At the ML-r2SCAN meta-GGA level, the (012) surface plane of orthorhombic Ba₂ZnSn₃ intermetallic in Fmmm shows a surface energy per unit area of 0.54 J/m^2.
According to ML-r2SCAN+rVV10, Ni(001) on Sc-ended ScB2(11−21) (aluminium diboride structure) (remark: this method failed a lab check) has a work of separation (WoS) of 3.34 J/m^2.
According to ML-r2SCAN+rVV10, tetragonal Ba₄TiN₄ (barium titanium nitride) in P4₂/nmc has an effective mass of electrons of 0.68 m₀.
According to ML-r2SCAN+U, the (110) surface plane of monoclinic MgMnMo₂O₆ (magnesium manganese molybdenum oxide) in C2/c has a surface energy per unit area of 1.05 J/m^2.
At the ML-r2SCAN+rVV10 level, a neutral vacant Li site (Vac_Li) in tetragonal Li₄SnTe₅ (lithium tin telluride) in I-4 (Li-rich growth conditions) shows a ΔEf of 2.61 eV.
According to ML-r2SCAN+rVV10, Cs2GeBi in Pbcm has a formation energy from the elements of -0.40 eV/atom.
According to ML-HSE06 on a learned potential's paths, Cd migration by the vacancy mechanism in Ca2Mg3CdO6 in P-1 (charge: 2, path: the easiest) has an activation energy for migration of 1.81 eV.
At the ML-HSEsol level, Ca2SiSe2O2 in P-1 shows an εs of 11.7.